Surrogate-model predictions (not calculations):

ML-r2SCAN meta-GGA predicts that the GaN(10-10)–Ti3Au interface has an areal energy density of the interface of -0.15 J/m2.
ML-r2SCAN meta-GGA gives the InP(001)–HfNi2Ga interface an areal energy density of the interface of 0.19 J/m2.
ML-r2SCAN meta-GGA predicts that the InAs(001)–AuSn interface has an areal energy density of the interface of 0.59 J/m2.
ML-r2SCAN meta-GGA predicts that the BP(001)–ZrPt3 interface has an areal energy density of the interface of 1.29 J/m2.
ML-r2SCAN meta-GGA predicts that the GaN(0001)–LaZn4 interface has an areal energy density of the interface of 1.10 J/m2.
ML-r2SCAN meta-GGA predicts that the β-Ga2O3(100)–Re2P interface has an areal energy density of the interface of 2.05 J/m2.
ML-r2SCAN meta-GGA predicts that the Si(110)–Sc5Si3 interface, with Ge segregated at the interface has an areal energy density of the interface of 0.59 J/m2.
ML-r2SCAN meta-GGA gives the CdZnTe2(001)–VB interface an areal energy density of the interface of 2.32 J/m2.
ML-r2SCAN meta-GGA predicts that VCoSi on H-terminated diamond(110) has an areal energy density of the interface of 1.78 J/m2.
ML-r2SCAN meta-GGA predicts that the 3C-SiC(110)–Os interface has an areal energy density of the interface of 2.79 J/m2.
ML-r2SCAN meta-GGA predicts that the AlN(10-10)–Ti3Sb interface has an areal energy density of the interface of 1.57 J/m2.
ML-r2SCAN meta-GGA predicts that the In2AsP(001)–VN interface has an areal energy density of the interface of 0.82 J/m2.